Surrogate-model predictions

GeTe(11-20) [R3m]/Te2O5(001) [P2_1] interface by ML-r2SCAN+rVV10 => separation work 0.6 J m⁻²
P63/mmc Mg(10-10) on Pnma YScO3(110) by ML-r2SCAN+rVV10 (remark: this method failed a lab check: work of separation) => separation work 1.22 J m⁻²
Tm(10-11) [P6_3/mmc]/Ta2C(0001) [P-3m1] interface by ML-r2SCAN+rVV10 => separation work 3.48 J m⁻²
Sn(100) [I4_1/amd]/Ti(10-11) [P6_3/mmc] interface by ML-r2SCAN+rVV10 => separation work 2.96 J m⁻²